Machine-learning estimates, not calculations

Task: estimate the ML-estimated HSE06 result for the Y(Al)–Mn(Al) pair in wurtzite aluminum nitride.
Answer: binding energy (positive if they attract) (Mn_Al(-1) + Y_Al(0) → Mn_Al–Y_Al(-1)) 0.06 eV

Task: estimate the surrogate HSE06 result for Ta(i) migration in zinc-blende ZnTe (#216) (charge state +3).
Answer: migration barrier 1.5 eV

Q: What does ML-estimated HSE06 give for the Mn(Sn)–F(O) pair in alpha-tin monoxide (#129)?
A: The binding energy (positive if they attract) (F_O(+1) + Mn_Sn(0) → F_O–Mn_Sn(+1)) is 0.09 eV.

Task: estimate the ML-predicted HSE06 result for Mg on Mo's site next to Ta on Mo's site in 2H-MoS2 (P63/mmc).
Answer: binding energy (positive if they attract) (Fermi level at mid-gap) -0.43 eV

Task: estimate the ML-estimated HSE06 result for Ga on Ti's site next to Mn on Ti's site in rutile TiO2 (P42/mnm) (remark: shallow levels aren't counted).
Answer: transition level above valence band (+3/+2) 0.11 eV

Task: estimate the surrogate HSE06 result for the Cr(i)–S(O) pair in wurtzite zinc oxide (#186) (remark: shallow levels aren't counted).
Answer: transition level above valence band (+1/0) 2.38 eV

Q: What does ML-HSE06 give for the P(Mg)–Al(Mg) pair in magnesium oxide (MgO) (#225)?
A: The binding energy (positive if they attract) (Al_Mg(+1) + P_Mg(+3) → Al_Mg–P_Mg(+4)) is -0.72 eV.

Q: What does estimated HSE06 give for Ru(i) migration in orthorhombic disilicon dinitride oxide (#36) (charge state +1)?
A: The migration barrier is 0.64 eV.

Q: What does ML-HSE06 give for Cl on O's site next to Na on La's site in rhombohedral LaAlO3 (R-3c)?
A: The binding energy (positive if they attract) (Cl_O(+1) + Na_La(-1) → Cl_O–Na_La(0)) is 0.89 eV.

Task: estimate the estimated HSE06 result for the O(i)–Be(In) pair in bixbyite indium oxide (remark: shallow levels aren't counted).
Answer: transition level above valence band (+2/+1) 0.49 eV

Task: estimate the ML-predicted HSE06 result for Re migration by the interstitial mechanism in HfO2 (P21/c) (monoclinic, charge +1).
Answer: migration barrier 3.21 eV

Q: What does ML-HSE06 give for P on C's site next to interstitial K in 4H-SiC (P63mc)?
A: The binding energy (positive if they attract) (P_C(+1) + K_i(+1) → P_C–K_i(+2)) is -0.35 eV.

Q: What does ML-HSE06 give for the Mg(Ge)–Mg(Ge) pair in germanium-I?
A: The binding energy (positive if they attract) (Mg_Ge(-2) + Mg_Ge(-2) + 2 h⁺ → Mg_Ge–Mg_Ge(-2)) is -0.26 eV.

Task: estimate the ML-predicted HSE06 result for the Be(i)–I(As) pair in cubic gallium arsenide (remark: shallow levels aren't counted).
Answer: transition level above valence band (+2/0) 1.23 eV

Task: estimate the surrogate HSE06 result for Si on C's site next to interstitial Be in C (Fd-3m).
Answer: binding energy (positive if they attract) (Fermi level at mid-gap) -0.11 eV

Q: What does surrogate HSE06 give for the Co(i)–C(i) pair in diamond cubic silicon (#227)?
A: The binding energy (positive if they attract) (C_i(-1) + Co_i(0) → C_i–Co_i(-1)) is 1.7 eV.

Q: What does ML-estimated HSE06 give for Re on Ga's site next to W on Ga's site in zinc-blende GaSb (F-43m) (remark: shallow levels aren't counted)?
A: The transition level above valence band (+1/0) is 0.41 eV.

Q: What does ML-predicted HSE06 give for O(i) migration in wurtzite gallium nitride (#186) (charge state -2)?
A: The migration barrier is 1.46 eV.

Q: What does surrogate HSE06 give for Be on La's site next to a vacancy of O in hexagonal La2O3 (P-3m1) (remark: shallow levels aren't counted)?
A: The transition level above valence band (+2/+1) is 1 eV.

Q: What does surrogate HSE06 give for the S(P)–Ga(P) pair in zinc-blende indium phosphide?
A: The binding energy (positive if they attract) (Ga_P(0) + S_P(+1) → Ga_P–S_P(+1)) is 0.18 eV.

Task: estimate the estimated HSE06 result for Mo on B's site next to a vacancy of B in h-BN (P63/mmc).
Answer: binding energy (positive if they attract) (Fermi level at the valence band's top) 2.73 eV

Q: What does surrogate HSE06 give for a vacancy of Hf next to interstitial Cu in HfZrO4 (Pc) (an ordered alloy)?
A: The binding energy (positive if they attract) (v_Hf(-4) + Cu_i(+2) → v_Hf–Cu_i(-2)) is 3.67 eV.

Q: What does estimated HSE06 give for the Cl(i)–N(O) pair in θ-alumina?
A: The binding energy (positive if they attract) (N_O(-1) + Cl_i(-1) → N_O–Cl_i(-2)) is -0.2 eV.

Q: What does surrogate HSE06 give for Ti on Si's site next to interstitial Be in β-Si3N4 (P63/m) (remark: shallow levels aren't counted)?
A: The transition level above valence band (0/-1) is 4.51 eV.

Task: estimate the estimated HSE06 result for the Cl(i)–Ba(Zr) pair in monoclinic zirconia (#14).
Answer: binding energy (positive if they attract) (Ba_Zr(-2) + Cl_i(+1) → Ba_Zr–Cl_i(-1)) 1.14 eV

Q: What does ML-predicted HSE06 give for the Hf(W)–Ge(W) pair in 2H-tungsten diselenide (remark: shallow levels aren't counted)?
A: The transition level above valence band (-1/-2) is 0.59 eV.

Q: What does surrogate HSE06 give for the H(i)–Cu(Si) pair in α-quartz silica (#154)?
A: The binding energy (positive if they attract) (Cu_Si(-2) + H_i(+1) → Cu_Si–H_i(-1)) is 3.65 eV.

Task: estimate the ML-predicted HSE06 result for the Cr(i)–Si(Ga) pair in beta-gallium oxide (remark: shallow levels aren't counted).
Answer: transition level above valence band (+3/+2) 2.49 eV

Task: estimate the surrogate HSE06 result for the C(i)–C(Be) pair in wurtzite beryllium oxide.
Answer: binding energy (positive if they attract) (C_Be(0) + C_i(-2) → C_Be–C_i(-2)) 4.41 eV

Q: What does ML-predicted r2SCAN give for H(i) migration in α-quartz germanium dioxide (#152) (charge state -1)?
A: The migration barrier is 0.63 eV.

Task: estimate the estimated r2SCAN result for Ta(i) migration in zinc-blende boron arsenide (#216) (charge state +2).
Answer: migration barrier 2.69 eV

Task: estimate the surrogate HSE06 result for the P(O)–Al(Sc) pair in cubic scandium oxide (remark: shallow levels aren't counted).
Answer: transition level above valence band (+5/+3) 2.13 eV